Surrogate-model predictions

{"formula": "monoclinic ZrO2", "case": "nearest-neighbor pair of an extra, interstitial potassium atom and tungsten in place of one zirconium atom", "xc": "ML-predicted HSE06", "remark": "shallow levels aren't counted", "location of ε(-1/-2) above the valence band edge [eV]": 5.17}
{"formula": "monoclinic HfO2", "case": "first-neighbour pair formed by N at an interstitial site and one La atom in place of a host Hf atom", "xc": "ML-estimated HSE06", "remark": "shallow levels aren't counted", "ε(+2/+1) measured down from the conduction band edge [eV]": 4.45}
{"formula": "wurtzite ZnO", "sg": "P63mc", "case": "Al-on-Zn substitution as a nearest neighbour of F at an interstitial site", "xc": "ML-predicted HSE06", "equilibrium binding energy at mid-gap [eV]": 0.76}
{"formula": "fcc Pt", "sg": "Fm-3m", "case": "vacancy-mediated vanadium diffusion on the platinum sublattice", "xc": "surrogate r2SCAN", "migration barrier [eV]": 1.2}
{"formula": "4H-SiC", "case": "V_C-F_i pair", "xc": "ML-predicted HSE06", "binding energy (positive if they attract) (v_C(+1) + F_i(-1) → v_C–F_i(0)) [eV]": 2.56}
{"formula": "zinc-blende ZnS", "case": "C on the S sublattice and substitutional Te on the S site side by side", "xc": "estimated HSE06", "binding energy (attraction positive) for C_S(+2) + Te_S(0) → C_S–Te_S(+2) [eV]": 0.81}
{"formula": "C", "sg": "Fd-3m", "case": "interstitial Co in the first coordination shell of Si substituting for C", "xc": "ML-HSE06", "pair binding energy for a Fermi level at the conduction band's bottom [eV]": 0.75}
{"formula": "2H-WSe2", "sg": "P63/mmc", "case": "first-neighbour pair formed by one Mo atom in place of a host W atom and a single La atom replacing W", "xc": "ML-estimated HSE06", "pair binding energy at total charge 0 [eV]": 0.04}
{"formula": "In0.5Ga0.5As, with In and Ga in alternate (001) planes (the real alloy is mostly random)", "case": "C replacing an As atom paired with K substituting for Ga", "xc": "ML-HSE06", "binding energy of the pair in charge state -1 [eV]": 0.68}
{"formula": "bixbyite Sc2O3", "case": "Cd on Sc's site next to Cd on Sc's site", "xc": "ML-estimated HSE06", "binding energy with pair and constituents neutral [eV]": 0.62}
{"formula": "bulk 2H-WS2", "case": "Hf on W's site next to Se on S's site", "xc": "surrogate HSE06", "pair binding energy for a Fermi level at the conduction band's bottom [eV]": -0.03}
{"formula": "GeO2", "sg": "P42/mnm", "case": "+3 state of Ga atom at an interstitial site, rutile", "xc": "estimated r2SCAN", "activation energy for migration [eV]": 0.29}
{"formula": "diamond cubic Si", "case": "complex of an O_Si substitution and platinum in place of one silicon atom", "xc": "ML-predicted HSE06", "remark": "shallow levels aren't counted", "(+1/0) level measured from the valence band maximum [eV]": 0.43}
{"formula": "BeO", "sg": "P63mc", "case": "S_O-V_O pair, q = -2, wurtzite", "xc": "estimated r2SCAN", "migration energy [eV]": 5.51}
{"formula": "rutile SnO2", "case": "Cu substituting for Sn paired with substitutional Nb on the Sn sublattice", "xc": "ML-estimated HSE06", "remark": "shallow levels aren't counted", "transition level above valence band (0/-1) [eV]": 1.06}
{"formula": "wurtzite AlN", "case": "C at a site normally held by N next to Mn on the Al sublattice", "xc": "estimated HSE06", "fixed-charge binding energy (q = +1) [eV]": 1.68}
{"formula": "wurtzite GaN", "sg": "P63mc", "case": "Sn on the Ga sublattice paired with the F-on-N substitution at nearest-neighbour distance", "xc": "surrogate HSE06", "binding energy (positive if they attract) (F_N(0) + Sn_Ga(+1) → F_N–Sn_Ga(+1)) [eV]": 1.11}
{"formula": "In2O3", "sg": "Ia-3", "case": "interstitial Mo diffusion, bixbyite, charge +1", "xc": "ML-predicted HSE06", "migration energy [eV]": 1.8}
{"formula": "zinc-blende BN", "case": "Ag on the B sublattice immediately neighbouring Ta substituting for B", "xc": "ML-HSE06", "fixed-charge binding energy for Ag_B(-2) + Ta_B(0) → Ag_B–Ta_B(-2) [eV]": 0.86}
{"formula": "α-quartz SiO2", "case": "Nb at a Si site paired with S in place of one O atom", "xc": "ML-HSE06", "remark": "shallow levels aren't counted", "location of ε(+2/+1) above the valence band edge [eV]": 0.59}
{"formula": "hafnon, HfSiO4", "case": "nearest-neighbor pair of Sc on the Si site and Nb replacing a Si atom", "xc": "surrogate HSE06", "remark": "shallow levels aren't counted", "position of the +1/0 level above the VBM [eV]": 0.56}
{"formula": "α-Al2O3", "case": "complex of a Ge_Al substitution and a N atom at an interstitial site", "xc": "ML-HSE06", "binding energy associated with Ge_Al(-1) + N_i(-1) → Ge_Al–N_i(-2) [eV]": 0.23}
{"formula": "Ge", "case": "Y(i), q = +3, diamond-cubic", "xc": "ML-r2SCAN", "rate-limiting migration barrier [eV]": 1.32}
{"formula": "zinc-blende AlAs", "sg": "F-43m", "case": "Be atom occupying an Al site paired with a Cu interstitial", "xc": "ML-HSE06", "binding energy of the pair in charge state 0 [eV]": 0.67}
{"formula": "zinc-blende GaSb", "case": "P at a Sb site next to an Y_Ga substitution", "xc": "surrogate HSE06", "defect-pair binding energy for P_Sb(0) + Y_Ga(0) → P_Sb–Y_Ga(0) [eV]": 0.35}
{"formula": "molybdenite (MoS2)", "sg": "P63/mmc", "case": "P substituting for Mo immediately neighbouring La occupying one Mo site", "xc": "ML-estimated HSE06", "pair binding energy for a Fermi level at mid-gap [eV]": 0.35}
{"formula": "ZnTe", "sg": "F-43m", "case": "tungsten migration by the interstitial mechanism, zinc-blende, charge +2", "xc": "ML-HSE06", "migration barrier [eV]": 1.27}
{"formula": "beta-Si3N4", "case": "Be-on-Si substitution and Se at a site normally held by N on neighbouring sites", "xc": "ML-predicted HSE06", "remark": "shallow levels aren't counted", "ε(+1/0) above the valence band maximum [eV]": 0.53}
{"formula": "hexagonal La2O3", "sg": "P-3m1", "case": "one C atom in place of a host La atom and substitutional Al on the La site on neighbouring sites", "xc": "ML-estimated HSE06", "remark": "shallow levels aren't counted", "+2/+1 ionization level above the VBM [eV]": 0.78}
{"formula": "YF3", "sg": "Pnma", "case": "interstitial Sb diffusion, orthorhombic, charge +1", "xc": "ML-predicted r2SCAN", "migration energy [eV]": 0.85}
{"formula": "ZrSiO4", "sg": "I41/amd", "case": "nearest-neighbor pair of cadmium substituting for silicon and substitutional aluminum on the zirconium sublattice", "xc": "ML-HSE06", "energy released by the reaction Al_Zr(-1) + Cd_Si(-2) → Al_Zr–Cd_Si(-3) [eV]": -0.28}
{"formula": "HfZrO4", "sg": "Pc", "case": "Fe_Zr-Mn_Hf complex, an ordered alloy", "xc": "ML-predicted HSE06", "remark": "shallow levels aren't counted", "transition level above valence band (-1/-2) [eV]": 2.13}